Properties predicted by machine learning for real and hypothetical materials (not calculations)

Within ML-DFT (r2SCAN), (CaO)0.49(SnO2)0.33(SiO2)0.18 glass (remark: a learned potential made the glass) is found to have a zero-frequency dielectric constant of 12.1.

amorphous Sn91B9 oxynitride with 8% N was studied in ML-DFT (r2SCAN) (remark: a learned potential made the glass), where its zero-frequency dielectric constant equals 15.4.

Ge23As40Se20S17 glass was studied in ML-DFT (r2SCAN) (remark: a learned potential made the glass), where its zero-frequency dielectric constant equals 12.4.

amorphous Si71Ca14Ti8P7 oxide was studied in ML-DFT (r2SCAN) (remark: a learned potential made the glass), where its zero-frequency dielectric constant equals 5.63.

Within ML-DFT (r2SCAN), glassy Zr-doped Al2O3 (2 cation % Zr) (remark: a learned potential made the glass) is found to have a zero-frequency dielectric constant of 8.8.

Within ML-DFT (r2SCAN), B0.67In0.33O1.265N0.156 glass (remark: a learned potential made the glass) is found to have a zero-frequency dielectric constant of 8.6.

Within ML-DFT (r2SCAN), B0.58Si0.24Y0.18O0.428N0.795 glass (remark: a learned potential made the glass) is found to have a zero-frequency dielectric constant of 8.9.

Si0.66Al0.34O1.331N0.333 glass was studied in ML-DFT (r2SCAN) (remark: a learned potential made the glass), where its zero-frequency dielectric constant equals 6.05.

Within ML-DFT (r2SCAN), amorphous Se78Ge13Sn9 oxide (remark: a learned potential made the glass) is found to have a zero-frequency dielectric constant of 9.1.

Within ML-DFT (r2SCAN), amorphous Ge40Sb13As7S40 (remark: a learned potential made the glass) is found to have a zero-frequency dielectric constant of 19.5.

Within ML-DFT (r2SCAN), (ZnO)0.73(SiO2)0.23(SnO2)0.04 glass (remark: a learned potential made the glass) is found to have a zero-frequency dielectric constant of 10.4.

Within ML-DFT (r2SCAN), (Al2O3)0.325(SrO)0.477(HfO2)0.199 glass (remark: a learned potential made the glass) is found to have a zero-frequency dielectric constant of 11.3.

Within ML-DFT (r2SCAN), Si0.92La0.08O0.569N0.928 glass (remark: a learned potential made the glass) is found to have a zero-frequency dielectric constant of 8.6.

Within ML-DFT (r2SCAN), amorphous Zn39Al36Ge25 oxide (remark: a learned potential made the glass) is found to have a zero-frequency dielectric constant of 9.9.

Within ML-DFT (r2SCAN), (B2O3)0.37(CaO)0.63 glass (remark: a learned potential made the glass) is found to have a zero-frequency dielectric constant of 8.8.

(ZrO2)0.541(Y2O3)0.176(HfO2)0.282 glass was studied in ML-DFT (r2SCAN) (remark: a learned potential made the glass), where its zero-frequency dielectric constant equals 21.6.

Within ML-DFT (r2SCAN), Si39As31Sb5S25 glass (remark: a learned potential made the glass) is found to have a zero-frequency dielectric constant of 10.8.

amorphous Zn69Ga18Zr8In5 oxide was studied in ML-DFT (r2SCAN) (remark: a learned potential made the glass), where its zero-frequency dielectric constant equals 13.7.

Within ML-DFT (r2SCAN), (SiO2)0.765(La2O3)0.235 glass (remark: a learned potential made the glass) is found to have a zero-frequency dielectric constant of 11.1.

Within ML-DFT (r2SCAN), amorphous Ti41La34Al25 oxide (remark: a learned potential made the glass) is found to have a zero-frequency dielectric constant of 20.6.

Within ML-DFT (r2SCAN), (TeO2)0.675(Y2O3)0.238(P2O5)0.086 glass (remark: a learned potential made the glass) is found to have a zero-frequency dielectric constant of 15.3.

amorphous La47Fe31Zr22 oxide was studied in ML-DFT (r2SCAN) (remark: a learned potential made the glass), where its zero-frequency dielectric constant equals 22.2.

Within ML-DFT (r2SCAN), (Bi2O3)0.696(MgO)0.214(La2O3)0.089 glass (remark: a learned potential made the glass) is found to have a zero-frequency dielectric constant of 23.2.

(ZnO)0.722(In2O3)0.183(GeO2)0.095 glass was studied in ML-DFT (r2SCAN) (remark: a learned potential made the glass), where its zero-frequency dielectric constant equals 13.6.

Within ML-DFT (r2SCAN), (Ta2O5)0.296(ZrO2)0.451(Lu2O3)0.113(HfO2)0.141 glass (remark: a learned potential made the glass) is found to have a zero-frequency dielectric constant of 19.5.

La7Ge49P19S25 glass was studied in ML-DFT (r2SCAN) (remark: a learned potential made the glass), where its zero-frequency dielectric constant equals 22.6.

Zr0.69Zn0.31O0.692N0.665 glass was studied in ML-DFT (r2SCAN) (remark: a learned potential made the glass), where its zero-frequency dielectric constant equals 26.2.

Within ML-DFT (r2SCAN), Sr35Te17S48 glass (remark: a learned potential made the glass) is found to have a zero-frequency dielectric constant of 15.8.

(Ta2O5)0.5(Lu2O3)0.26(Al2O3)0.24 glass was studied in ML-DFT (r2SCAN) (remark: a learned potential made the glass), where its zero-frequency dielectric constant equals 14.7.

Within ML-DFT (r2SCAN), (ZnO)0.91(SiO2)0.09 glass (remark: a learned potential made the glass) is found to have a zero-frequency dielectric constant of 11.3.

(ZnO)0.64(HfO2)0.22(WO3)0.14 glass was studied in ML-DFT (r2SCAN) (remark: a learned potential made the glass), where its zero-frequency dielectric constant equals 15.6.

Within ML-DFT (r2SCAN), Si92O8 glass (2.385 g/cm3) (remark: a learned potential made the glass) is found to have a zero-frequency dielectric constant of 16.2.